Learned estimates of DFT results for possibly hypothetical materials

ML-HSE06 with spin–orbit coupling predicts that the interface of Zn₀.₄₃₇₅Cd₀.₅₆₂₅Se with In₀.₁₈₇₅Al₀.₈₁₂₅As₀.₅₆₂₅P₀.₄₃₇₅ on a (001) GaAs substrate (remark: this method failed a lab check) has a valence band discontinuity ΔE_v (positive if higher in Zn₀.₄₃₇₅Cd₀.₅₆₂₅Se) of -0.19 eV.

ML-r2SCAN+rVV10 with HSE06 band edges gives Ia3̄ In₂O₃(100) covered by Pnnm CaBr₂(010) a valence band discontinuity ΔE_v (positive if higher in CaBr₂) of 0.71 eV.

ML-r2SCAN+rVV10 gives P6/mmm CoSn(202̄1)/R3̄m SrSn₂As₂(0001) (remark: this method failed a lab check) a work of separation W_sep of 1.16 J m-2.

ML-DFT (r2SCAN) predicts that Sm2O2Te [I4/mmm] (remark: without LO-TO splitting) has a top zone-centre optical mode of 493 1/cm.

ML-DFT (r2SCAN) gives C₈H₁₀O₃ [P2₁] an E_form of -0.30 eV atom⁻¹.

ML-RPBE gives the (021) surface of Be₆SiO₈ [Cmc2₁] a RPBE ΔE_ads(*H) of 1.35 eV.

ML-r2SCAN+rVV10 gives R3̄ SbI₃(0001)/Fm3̄m Pt(100) (remark: this method failed a lab check) a work of separation W_sep of 1.57 J m-2.

ML-DFT (r2SCAN) predicts that Zn₁₂Cu₄Ni₉Au₈ [Cmmm] has an E_form of -0.17 eV atom⁻¹.

ML-DFT (r2SCAN) predicts that Fe3Co3Cu2Pd14 [I4mm] has an E_form of -0.09 eV atom⁻¹.

an ML model of the study of adsorption in HSE06+D4 (starting from r2SCAN's structures) predicts that the (011̄2) surface of LaMgTiCNCl [P3̄m1] has a N adsorption energy (HSE06+D4) of -1.06 eV.

ML-DFT (r2SCAN) gives CaInGe2Te4 [R-3m] a K_0 of 44.0 GPa.

an ML model of a learned potential gives a-(SiO₂)₀.₈₁₇(Sc₂O₃)₀.₁₃₆(La₂O₃)₀.₀₄₇ a mass density of 2.85 g cm⁻³.